ML-r²SCAN with HSE06 band edges predicts that YRh/AlGaN2(000-1) (remark: this method failed a lab check) has a Schottky barrier Φ_n of 1.9 eV.